Estimates, from a fitted model

For each compound: ML-estimated lattice constant a [ångströms]; ML-estimated thermal conductivity [W/(m K)]; ML-estimated Debye temperature [K]; ML-estimated formation enthalpy [eV/at.]; ML-estimated bulk modulus [GPa]
NiSe3 [Pm-3m] | 5.66, 11, 260, -0.25, 61
BaIrO2I0.85Zn0.15 [I4/mmm] | 6.22, 1.5, 191, -1.7, 57
LiK3Cr2O8 [P-3m1] | 5.67, 1.8, 310, -2.1, 29.9
MoC4S2O3 [P3221] | 7.7, 4.3, 212, -0.48, 13.6
Al6Ge5HoNd [P6/mmm] | 4.64, 20, 330, -0.43, 77
BaPdGa3 [I4mm] | 4.58, 20, 250, -0.63, 65
SmMn2Si0.97Ge1.03 [I4/mmm] | 4.04, 4.6, 388, -0.60, 100
Rb0.62V1.38Co0.93F6 [Fd-3m] | 9.4, 2.0, 355, -2.9, 66